{"compound": "Ba2ZnFe4HgF20", "space_group": "#5", "system": "(001) surface, from the bulk band edges", "method": "ML-hybrid DFT (HSE06)", "IP [eV]": 9.60}
{"compound": "BaNa6Dy2Cu4O11", "space_group": "#8", "system": "(13-4) surface, from the bulk band edges", "method": "ML-hybrid DFT (HSE06)", "remark": "4f levels left out", "IP [eV]": 4.50}
{"compound": "digallium trisulfide", "space_group": "#167", "system": "(01-12) surface, from the bulk band edges", "method": "ML-hybrid DFT (HSE06)", "IP [eV]": 6.68}
{"compound": "PtSiSeS2", "space_group": "C2/m", "system": "(001) surface, from the bulk band edges", "method": "ML-r²SCAN+rVV10", "IP [eV]": 5.95}
{"compound": "CaTiMgO5", "space_group": "#15", "system": "(001) surface, from the bulk band edges", "method": "ML-DFT (r2SCAN)", "IP [eV]": 6.23}
{"compound": "SrMnAsF", "space_group": "#129", "system": "(110) surface, from the bulk band edges", "method": "ML-DFT (r2SCAN)", "IP [eV]": 3.66}
{"compound": "AgAsSeO6", "space_group": "P312", "system": "(2-1-12) surface, from the bulk band edges", "method": "ML-hybrid DFT (HSE06)", "IP [eV]": 7.63}
{"compound": "B8H24Cl4N2Ag", "space_group": "Cmc21", "system": "(100) surface, from the bulk band edges", "method": "ML-r²SCAN+rVV10", "IP [eV]": 6.58}
{"compound": "NbS2F2", "space_group": "#2", "system": "(10-2) surface, from the bulk band edges", "method": "ML-hybrid DFT (HSE06)", "IP [eV]": 6.13}
{"compound": "Bi3Ir8Sb5Se5S3", "space_group": "R3", "system": "(10-11) surface, from the bulk band edges", "method": "ML-hybrid DFT (HSE06)", "IP [eV]": 5.01}
{"compound": "NaNbO3", "space_group": "R3c", "system": "(02-21) surface, from the bulk band edges", "method": "ML-DFT (r2SCAN)", "IP [eV]": 7.34}
{"compound": "Na9CoSi6O18", "space_group": "#166", "system": "(11-26) surface, from the bulk band edges", "method": "ML-hybrid DFT (HSE06)", "IP [eV]": 6.35}
{"compound": "TiTaSbO6", "space_group": "#33", "system": "(100) surface, from the bulk band edges", "method": "ML-DFT (r2SCAN)", "IP [eV]": 6.64}
{"compound": "PbSe2", "space_group": "Pa-3", "system": "(110) surface, from the bulk band edges", "method": "ML-r²SCAN+rVV10", "IP [eV]": 4.17}
{"compound": "C8H15F6N2P", "space_group": "P21/m", "system": "(011) surface, from the bulk band edges", "method": "ML-hybrid DFT (HSE06)", "IP [eV]": 7.26}
{"compound": "Y3Er3Zr4Cl2O16", "space_group": "R-3m", "system": "(02-21) surface, from the bulk band edges", "method": "ML-hybrid DFT (HSE06)", "remark": "4f levels left out", "IP [eV]": 6.73}
{"compound": "LiScPdSn", "space_group": "#216", "system": "(110) surface, from the bulk band edges", "method": "ML-DFT (r2SCAN)", "IP [eV]": 3.53}
{"compound": "strontium tungsten oxide", "space_group": "#88", "system": "(105) surface, from the bulk band edges", "method": "ML-DFT (r2SCAN)", "IP [eV]": 7.60}
{"compound": "CsAlF4", "space_group": "I41/a", "system": "(100) surface, from the bulk band edges", "method": "ML-DFT (r2SCAN)", "IP [eV]": 9.25}
{"compound": "stannous sulfide", "space_group": "#84", "system": "(111) surface, from the bulk band edges", "method": "ML-hybrid DFT (HSE06)", "IP [eV]": 5.14}
{"compound": "Ca5Zn2As6", "space_group": "#55", "system": "(111) surface, from the bulk band edges", "method": "ML-r²SCAN+rVV10", "IP [eV]": 3.53}
{"compound": "zirconium(IV) molybdate", "space_group": "#164", "system": "(0001) surface, from the bulk band edges", "method": "ML-hybrid DFT (HSE06)", "IP [eV]": 9.86}
{"compound": "Ca5MnO6", "space_group": "#12", "system": "(131) surface, from the bulk band edges", "method": "ML-hybrid DFT (HSE06)", "IP [eV]": 4.08}
{"compound": "SrCa2Br2F4", "space_group": "#139", "system": "(101) surface, from the bulk band edges", "method": "ML-hybrid DFT (HSE06)", "IP [eV]": 7.57}
{"compound": "CoPdP2O7", "space_group": "Fdd2", "system": "(010) surface, from the bulk band edges", "method": "ML-r²SCAN+U", "IP [eV]": 7.27}
{"compound": "ordered Mg0.25Zn0.75Te", "space_group": "#5", "system": "(11-1) surface, from the bulk band edges", "method": "ML-hybrid DFT (HSE06)", "IP [eV]": 5.82}
{"compound": "CsTaGeSeS5", "space_group": "#1", "system": "(100) surface, from the bulk band edges", "method": "ML-hybrid DFT (HSE06)", "IP [eV]": 5.64}
{"compound": "MgSe2", "space_group": "#205", "system": "(110) surface, from the bulk band edges", "method": "ML-r²SCAN+rVV10", "IP [eV]": 5.75}
{"compound": "Ba2MgMoO6", "space_group": "Fm-3m", "system": "(100) surface, from the bulk band edges", "method": "ML-hybrid DFT (HSE06)", "IP [eV]": 4.95}
{"compound": "KC6O3NH2Cl2", "space_group": "P-1", "system": "(010) surface, from the bulk band edges", "method": "ML-r²SCAN+rVV10", "IP [eV]": 5.27}
{"compound": "MgZn2Se3", "space_group": "#156", "system": "(01-12) surface, from the bulk band edges", "method": "ML-hybrid DFT (HSE06)", "IP [eV]": 6.40}
{"compound": "SbRhS", "space_group": "#198", "system": "(210) surface, from the bulk band edges", "method": "ML-DFT (r2SCAN)", "IP [eV]": 5.30}